Output of a DFT surrogate for known or invented materials (not calculations):

ML-r2SCAN meta-GGA gives hexagonal nickel metasilicate (space group No. 194) (at 300 K) a lattice contribution to thermal conductivity in the isotopically pure limit of 30.1 W/(m·K).
ML-r2SCAN meta-GGA gives trigonal ordered Ba0.5Ca0.5SrSi (space group No. 164) (at 300 K) a lattice contribution to thermal conductivity in the isotopically pure limit of 1.28 W/(m·K).
ML-r²SCAN+U predicts that RbNaMo2O4 (space group R-3m) (at 300 K) has a lattice contribution to thermal conductivity in the isotopically pure limit of 13.1 W/(m·K).
ML-r2SCAN meta-GGA predicts that LaTa7O19 (space group P1) (temperature: 300) has an isotopically pure average lattice thermal conductivity at 300 K (r2SCAN, BTE) of 3.4 W/(m·K).
ML-r2SCAN meta-GGA predicts that CaAg2WS4 (space group P3) (at 300 K) has a lattice contribution to thermal conductivity in the isotopically pure limit of 0.67 W/(m·K).
ML-r2SCAN meta-GGA predicts that K4MoWSe2O12 (space group P-1) (at 300 K) has a lattice contribution to thermal conductivity in the isotopically pure limit of 0.78 W/(m·K).
ML-r2SCAN meta-GGA predicts that cubic ordered K0.25Rb0.75Ge (space group No. 199) has an isotopically pure average lattice thermal conductivity at 300 K (r2SCAN, BTE) of 0.34 W/(m·K).
ML-r²SCAN+rVV10 predicts that monoclinic ordered Mg0.5Zn0.5InGeAs3 (space group No. 7) (temperature: 300) has an isotopically pure average lattice thermal conductivity at 300 K (r2SCAN, BTE) of 10.4 W/(m·K).
ML-r2SCAN meta-GGA gives rhombohedral CoO6ScSr3 (space group No. 167) (at 300 K) a lattice contribution to thermal conductivity in the isotopically pure limit of 9.3 W/(m·K).
ML-r²SCAN+U gives cubic IK2LuO6 (space group No. 225) (at 300 K) a lattice contribution to thermal conductivity in the isotopically pure limit of 7.8 W/(m·K).
ML-r2SCAN meta-GGA gives orthorhombic BaLaNbO5 (space group No. 19) (at 300 K) a lattice contribution to thermal conductivity in the isotopically pure limit of 1.52 W/(m·K).
ML-r²SCAN+rVV10 predicts that rhombohedral Bi2CaSe4 (space group No. 148) (at 300 K) has a lattice contribution to thermal conductivity in the isotopically pure limit of 1.44 W/(m·K).
ML-r²SCAN+rVV10 predicts that orthorhombic In2LiPTe2 (space group No. 24) (temperature: 300) has an isotopically pure average lattice thermal conductivity at 300 K (r2SCAN, BTE) of 5.7 W/(m·K).
ML-r²SCAN+U gives orthorhombic GeLi2MnO4 (space group No. 31) (at 300 K) a lattice contribution to thermal conductivity in the isotopically pure limit of 12.8 W/(m·K).
ML-r2SCAN meta-GGA predicts that orthorhombic AgS3ScSn (space group No. 62) (temperature: 300) has an isotopically pure average lattice thermal conductivity at 300 K (r2SCAN, BTE) of 0.87 W/(m·K).
ML-r2SCAN meta-GGA predicts that orthorhombic Bi2OSe2 (space group No. 62) (temperature: 300) has an isotopically pure average lattice thermal conductivity at 300 K (r2SCAN, BTE) of 1.15 W/(m·K).
ML-r2SCAN meta-GGA predicts that orthorhombic O4SSr2W (space group No. 33) (at 300 K) has a lattice contribution to thermal conductivity in the isotopically pure limit of 1.61 W/(m·K).
ML-r2SCAN meta-GGA gives orthorhombic AlF6LiRb2 (space group No. 35) (at 300 K) a lattice contribution to thermal conductivity in the isotopically pure limit of 1.43 W/(m·K).
ML-r2SCAN meta-GGA predicts that monoclinic Ca3N6SnTi2 (space group No. 12) (at 300 K) has a lattice contribution to thermal conductivity in the isotopically pure limit of 4.7 W/(m·K).
ML-r²SCAN+rVV10 gives tetragonal ordered CaTe0.2Se0.8 (space group No. 87) (temperature: 300) an isotopically pure average lattice thermal conductivity at 300 K (r2SCAN, BTE) of 9.4 W/(m·K).
ML-r2SCAN meta-GGA gives triclinic Ga3Ge3H4IO12 (space group No. 2) (at 300 K) a lattice contribution to thermal conductivity in the isotopically pure limit of 3.6 W/(m·K).
ML-r2SCAN meta-GGA gives monoclinic yttrium diselenide (space group No. 14) (at 300 K) a lattice contribution to thermal conductivity in the isotopically pure limit of 2.05 W/(m·K).
ML-r2SCAN meta-GGA gives Na2PdF4 (space group P21/c) (at 300 K) a lattice contribution to thermal conductivity in the isotopically pure limit of 2.14 W/(m·K).
ML-r2SCAN meta-GGA predicts that orthorhombic BiRbSr (space group No. 62) has an isotopically pure average lattice thermal conductivity at 300 K (r2SCAN, BTE) of 0.74 W/(m·K).